Within ML-r²SCAN+rVV10, tetragonal ZrS(001)/hcp Os(0001) is found to have a contact potential V$_{c}$ of -2.2 eV.
Within ML-r2SCAN meta-GGA, ZnLa$_{4}$ in I4/m is found to have a best-axis ρλ of 14 ×10⁻¹⁶ Ω m².
Au$_{3}$Nb$_{3}$Ti$_{3}$Ca$_{3}$Li$_{4}$O$_{21}$ in R3 was studied in ML-r2SCAN meta-GGA, where its electron effective mass along [001] equals 3 m_e.
Ta2NbIr in Ama2 was studied in ML-r2SCAN meta-GGA, where its volume-normalised absorption cross-section of a small spherical particle in water over 700–1350 nm equals 3.0 μm²/μm³.